Estimated by a model fitted to DFT

According to ML-predicted HSE06, Be at a Ga site next to a Cl atom at an interstitial site in zinc-blende GaAs (F-43m) has an equilibrium binding energy at the conduction band's bottom of 0 eV.

According to surrogate HSE06, substitutional S on the O site paired with a vacancy on the Mg sublattice at nearest-neighbour distance in rock-salt MgO has a binding energy (attraction positive) for S_O(+3) + v_Mg(+1) → S_O–v_Mg(+4) of 6.01 eV.

At the ML-predicted HSE06 level, the Ca_Ga-V_In pair in InGaZnO4 (P2/m) (an ordered alloy) shows a binding energy (positive if they attract) (Ca_Ga(-1) + v_In(-2) → Ca_Ga–v_In(-3)) of -0.16 eV.

At the ML-HSE06 level, an extra, interstitial cobalt atom paired with an extra, interstitial silicon atom in 4H-SiC shows a binding energy with pair and constituents neutral of 1.82 eV.

At the ML-HSE06 level, Lu at a site normally held by Al next to a single Al vacancy in wurtzite AlN shows a complex binding energy, Lu_Al(0) + v_Al(-1) → Lu_Al–v_Al(-1) of 0.52 eV.

According to ML-HSE06, the C-on-In substitution directly beside an interstitial F atom in zinc-blende InP has a binding energy (positive if they attract) (Fermi level at the conduction band's bottom) of 0.74 eV.

According to ML-HSE06, I on Ge's site next to a vacancy of Ge in zinc-blende SiGe (F-43m) (an ordered alloy) has a reaction energy gain for I_Ge(+1) + v_Ge(-2) → I_Ge–v_Ge(-1) of 2.1 eV.

According to surrogate HSE06, the first-neighbour pair formed by Ba occupying one Zr site and the Sn_Zr substitutional defect in m-ZrO2 has a binding energy associated with Ba_Zr(-2) + Sn_Zr(-2) → Ba_Zr–Sn_Zr(-4) of -0.43 eV.

According to estimated HSE06, a nearest-neighbor pair of phosphorus in place of one oxygen atom and gallium replacing a lanthanum atom in rhombohedral LaAlO3 has a binding energy when E_F lies at the conduction band's bottom of 0.67 eV.

According to ML-estimated HSE06, a single C atom replacing B directly beside the La-on-B substitution in h-BN (P63/mmc) has a binding energy associated with C_B(+1) + La_B(+1) → C_B–La_B(+2) of 0.24 eV.

At the surrogate HSE06 level, one Cl atom in an interstitial position and a single W atom replacing Zr side by side in zircon-type ZrSiO4 shows a binding energy (positive if they attract) (W_Zr(0) + Cl_i(0) → W_Zr–Cl_i(0)) of 1.26 eV.

At the surrogate HSE06 level, one Na atom in place of a host Hf atom and Ca occupying one Hf site on neighbouring sites in m-HfO2 shows an association energy for Ca_Hf(0) + Na_Hf(0) → Ca_Hf–Na_Hf(0) of 1.13 eV.

At the surrogate HSE06 level, a Si atom occupying a Zn site beside a Ge atom occupying a Zn site in wurtzite ZnO shows a complex binding energy for total charge +2 of 0.06 eV.

At the ML-HSE06 level, a complex of a hafnium atom occupying a silicon site and zinc on the silicon site in β-Si3N4 shows a defect-pair binding energy for Hf_Si(0) + Zn_Si(-1) → Hf_Si–Zn_Si(-1) of 0.24 eV.

According to estimated HSE06, one Al atom in place of a host Ga atom directly beside Cu at a site normally held by Ga in β-Ga2O3 (C2/m) has an energy lowering upon pairing, Al_Ga(0) + Cu_Ga(-2) → Al_Ga–Cu_Ga(-2) of 0.03 eV.

At the ML-estimated HSE06 level, Fe on Hf's site next to a vacancy of Hf in HfZrO4 (Pc) (an ordered alloy) shows a charge-neutral pair binding energy of 0.52 eV.

At the surrogate HSE06 level, substitutional Fe on the Al sublattice next to Ti at an Al site in alpha-Al2O3 (R-3c) shows a binding energy of the 0 complex of 0.62 eV.

At the ML-predicted HSE level, vanadium at an interstitial site complexed with nitrogen-site fluorine in alpha-GaN shows a pairing energy (neutral pair from neutral constituents, isolated defects minus complex) of 1.13 eV.

At the ML-predicted HSE06 level, Mn at an interstitial site paired with Pd substituting for Si at nearest-neighbour distance in diamond cubic Si (Fd-3m) shows a pair binding energy (Pd_Si(-1) + Mn_i(+1) → Pd_Si–Mn_i(0)) of 1.46 eV.

According to estimated HSE06, a nearest-neighbor pair of a N interstitial and Mg substituting for C in diamond has a complex binding energy, Mg_C(-1) + N_i(0) → Mg_C–N_i(-1) of 3.52 eV.

At the ML-HSE06 level, the Sn_In-Ta_In pair in c-In2O3 shows a neutral binding energy of -0.63 eV.

According to ML-predicted HSE06, an I atom occupying a Te site paired with interstitial N in cubic CdTe has a binding energy in the neutral charge state of 1.52 eV.

At the ML-HSE06 level, the N_O-Cu_i complex in α-quartz SiO2 shows an energy released by the reaction N_O(0) + Cu_i(+2) → N_O–Cu_i(+2) of 0.68 eV.

According to ML-predicted HSE06, the 1NN complex of P at a site normally held by Ge with Mg on the Ge sublattice in alpha-quartz GeO2 (P3121) has an energy lowering upon pairing, Mg_Ge(-1) + P_Ge(+1) → Mg_Ge–P_Ge(0) of 1.45 eV.

According to estimated HSE06, Zn at a site normally held by Sr as a nearest neighbour of one W atom in place of a host Sr atom in antiferrodistortive SrTiO3 has a complex binding energy with E_F at the host's own trapped hole's level of 0.37 eV.

At the surrogate HSE06 level, F on O's site next to interstitial Ni in rutile SnO2 (P42/mnm) shows a pair binding energy for a Fermi level at the conduction band's bottom of 0.27 eV.

At the surrogate HSE06 level, Fe on Y's site next to Si on Y's site in bixbyite Y2O3 shows a binding energy of the pair in charge state +3 of 0.22 eV.